* Ba2AsBr (R-3m): ML-r2SCAN+rVV10 shifted to the HSE06 gap index of refraction at 589 nm 2.73
* K2Hg2PtCl8 (C2/m): ML-r2SCAN+rVV10 shifted to the HSE06 gap index of refraction at 589 nm 1.90
* RbGaH<sub>2</sub> (#62): ML-r2SCAN shifted to the HSE06 gap index of refraction at 589 nm 2.54
* BaBi<sub>2</sub>Te<sub>4</sub> (#62): ML-r2SCAN+rVV10 shifted to the HSE06 gap index of refraction at 589 nm 5.27
* Sn<sub>11</sub>H<sub>10</sub>N<sub>2</sub>Te<sub>5</sub>Se (#2): ML-r2SCAN+rVV10 shifted to the HSE06 gap index of refraction at 589 nm 4.33
* KLiInI<sub>3</sub> (#11): ML-r2SCAN+rVV10 shifted to the HSE06 gap index of refraction at 589 nm 2.12
* Bi<sub>4</sub>OF<sub>11</sub> (#2): ML-r2SCAN+U shifted to the HSE06 gap index of refraction at 589 nm 1.89
* Fr<sub>3</sub>CsF<sub>4</sub> (#65): ML-r2SCAN shifted to the HSE06 gap+SOC index of refraction at 589 nm 1.58
* K<sub>2</sub>Sb<sub>4</sub>S<sub>7</sub> (#15): an ML model of an independent-particle absorption spectrum (r2SCAN, shifted to HSE06's gap) index of refraction at 589 nm 3.01
* Ra<sub>2</sub>Zr<sub>6</sub>FeO<sub>8</sub>F<sub>14</sub> (#12): ML-r2SCAN shifted to the HSE06 gap+SOC index of refraction at 589 nm 1.85
* Sr<sub>2</sub>MgZnF<sub>8</sub> (#146): ML-r2SCAN shifted to the HSE06 gap index of refraction at 589 nm 1.47
* KTlGeSeS<sub>2</sub> (#12): ML-r2SCAN+rVV10 shifted to the HSE06 gap index of refraction at 589 nm 2.58
* KAgZrS<sub>3</sub> (#11): ML-r2SCAN shifted to the HSE06 gap index of refraction at 589 nm 2.76
* CsCuHgS2 (Cmme): ML-r2SCAN+rVV10 shifted to the HSE06 gap index of refraction at 589 nm 2.39
* SnTi3V2(PO4)6 (R3): ML-r2SCAN+U shifted to the HSE06 gap index of refraction at 589 nm 1.83
* CsCdRhBr6 (P312): ML-r2SCAN+rVV10 shifted to the HSE06 gap index of refraction at 589 nm 2.00